This document contains no calculations or measurements, only machine-learned estimates of what each named method would give. Some random noise has been added.

The ML-predicted r2SCAN data give the segregation energy (minimum dopant energy over interface sites minus its energy within the semiconductor) for a single As atom replacing Ge at the interface between Yb (fcc) and Ge(111) (remark: an idealized interface) as -1.01 eV.
ML-predicted r2SCAN | an extra Ta atom between lattice sites sitting between the amorphous La0.6Al0.4O1.5 film and the Ge(001) surface (remark: an idealized interface; a learned potential made the glass) | best-site segregation energy (interface minus semiconductor interior) | -6.7 eV
[ML-predicted r2SCAN] The dopant segregation energy (positive if the dopant prefers the semiconductor interior to every interface site) for Mo3Ga (relaxed from COD 4003990) on Si(001) with an interstitial Mn atom at the interface (remark: an idealized interface) is about -2.4 eV.
Entry for substitutional B at the Ta2AlC/Si(001) interface (remark: an idealized interface): ML-predicted r2SCAN segregation energy per dopant atom = -1.33 eV.
With exchange and correlation described by ML-predicted r2SCAN, the solute segregation energy (energy with the dopant at its preferred interface site less that with it in the semiconductor) for the Cl_i defect at the junction of Pt (fcc) and Si(001) (remark: an idealized interface) is -3.5 eV.
For substitutional S on the Si site at the junction of ScRu and Si(111) (remark: an idealized interface), the segregation energy (final minus initial energy as the dopant leaves the semiconductor interior for the best interface site) expected from ML-predicted r2SCAN is about -2.53 eV.
We report the ML-predicted r2SCAN dopant segregation energy (best interface site relative to the semiconductor interior, negative if the interface is preferred) for the Pd3B (relaxed from COD 1511295)/Si(001) heterointerface hosting one Ge atom in place of a host Si atom (remark: an idealized interface) as -0.2 eV.
The entry for Se at a site normally held by Si at the junction of Ba and Si(001) (remark: an idealized interface) records the ML-predicted r2SCAN bulk-to-interface segregation energy as -2.3 eV.
Using ML-predicted r2SCAN, we find that the bulk-to-interface transfer energy (dopant energy at the best interface site minus that in the semiconductor) for S at an interstitial site sitting between the Li film and the Ge(111) surface (remark: an idealized interface) is about -5.7 eV.
Going by ML-predicted r2SCAN, the best-site segregation energy for the ZrGe2 (C49)/Ge(111) interface with the Hf_i defect (remark: an idealized interface) should be about -2.7 eV.
When an interstitial Pd atom at the Si(110) face beneath a layer of YGe (remark: an idealized interface) is treated with ML-predicted r2SCAN, the segregation energy per dopant atom is about -2.3 eV.
The ML-predicted r2SCAN data give the interface segregation energy for the alpha-FeSi2 (tetragonal)/Si(001) interface with a single vanadium interstitial (remark: an idealized interface) as -2.14 eV.
With exchange and correlation described by ML-predicted r2SCAN, the dopant segregation energy for an interface between Sc5Sn3 and Si(001) containing interstitial O (remark: an idealized interface) is -0.70 eV.
This section concerns interstitial Ru located at the Si(110)/BaGe6 boundary (remark: an idealized interface), whose bulk-to-interface segregation energy in ML-predicted r2SCAN is -0.9 eV.
If ML-predicted r2SCAN is used for one W atom in an interstitial position placed at the amorphous La2O3-on-Ge(001) interface (remark: an idealized interface; a learned potential made the glass), the resulting segregation energy per atom (most stable interface position minus a position inside the semiconductor) is -4.2 eV.
Result for Fe at an interstitial site at the interface of amorphous Ta0.9Nb0.1O2.5 on Si(001) (remark: an idealized interface; a learned potential made the glass), ML-predicted r2SCAN level, interfacial segregation energy (energy at the preferred interface site, taking the semiconductor interior as zero): -0.20 eV.
